Estimates for ideal, clean interfaces

| Compound | Theory | Remark | Interface separation energy [J/m2] |
|---|---|---|---|
| P6$_3$/mmc Ti$_3$Al(0001)/Ccce AuSn$_4$(001) interface | ML-predicted r2SCAN+rVV10 | - | 2.68 |
| P4/mmm TaRu(101) on Cmce KO(111) | ML-predicted r2SCAN+rVV10 | this method failed a lab check: work of separation | 0.52 |
| Pm$\bar{3}$n V$_3$Sb(100)/I4$_1$/amd Mo$_2$N(001) interface | ML-predicted r2SCAN+rVV10 | - | 3.75 |
| R$\bar{3}$m Bi$_2$GeTe$_4$(0001)/P6$_3$mc CdSe(0001)B interface | ML-predicted r2SCAN+rVV10 | - | 0.39 |
| P4mm BaTiO3(110) on P2/c MgWO4(010) | ML-predicted r2SCAN+rVV10 | - | 0.85 |
| P2$_1$2$_1$2 Pd$_7$Se$_4$(110)/P6$_3$/mmc MoS$_2$(0001) interface | ML-predicted r2SCAN+rVV10 | this method failed a lab check: work of separation | 0.72 |
| Fd$\bar{3}$m PrMg$_2$(110)/P6$_3$/mmc Hf(0001) interface | ML-predicted r2SCAN+rVV10 | - | 2.63 |
| I4$_1$md NbP(001)/Pm$\bar{3}$n Cr$_3$Si(100) interface | ML-predicted r2SCAN+rVV10 | - | 4.45 |
| P6$_3$/mmc Be(0001)/R$\bar{3}$m B$_6$P(0001) interface | ML-predicted r2SCAN+rVV10 | this method failed a lab check: work of separation | 3.38 |
| I4$_1$/amd ScVO$_4$(100)/I4$_1$/amd TbAsO$_4$(100) interface | ML-predicted r2SCAN+rVV10 | - | 1.72 |
| Fd$\bar{3}$m YIr$_2$(111)/Pnma YAlO$_3$(110) interface | ML-predicted r2SCAN+rVV10 | this method failed a lab check: work of separation | 2.2 |
| P6$_3$/mmc PtSn(10$\bar{1}$0)/R$\bar{3}$m RbSmO$_2$(10$\bar{1}$1) interface | ML-predicted r2SCAN+rVV10 | this method failed a lab check: work of separation | 0.9 |